Estimates, from a fitted model

For each compound: ML-estimated band-gap energy [electronvolts]; ML-estimated Young's modulus [GPa]; ML-estimated thermal conductivity [W/m·K]
Ba6Zn6HfS14 | 2.89 72 0.8
ZnTm2Te4 | 0.96 51 1.2
Ga2Se1.47Te1.53 | 1.56 48.4 1.8
Ga0.6C5.4INF4 | 3.12 13.0 1.8
Cd3Se2Cl2 | 2.58 36.5 0.9
CdH4NBr3 | 4.11 19.6 0.9
Ga0.3Rh0.7I3 | 1.25 22.8 0.75
Sr2Ca0.85Be0.15MoO6 | 2.69 156 2.4
NiGeS | 0.47 165 5.6
B3Sr10Br3O13 | 5.27 77 1.8
In0.71Sn0.29Te | 0.46 42.1 0.62
Sr4CoAsO8 (Cmmm) | 2.09 124 1.8
MgN2H6Cl1.96Br0.04 | 6.47 34.0 2.3
Mn0.75Zn0.25TiO3 | 2.25 182 2.7
EuBa3V4O12 | 0.94 199 2.0
Ba0.3Pb0.7Br2 | 3.75 22.7 0.34
K2Nb4O19Se4 | 3.61 70 1.7
Tm2IBrO2 (P4/nmm, tetragonal) | 4.64 63 2.6
LiBi3(ClS2)2 | 1.42 45.9 0.73
Ba2P2S2O11 | 7.04 65 2.4
CdTeBr | 2.17 28.7 0.63
SnH2 | 3.60 21.5 7.4
Pt2Te7Cl6 | 1.00 34.4 1.2
CsNdIn4S8 | 2.04 53 0.9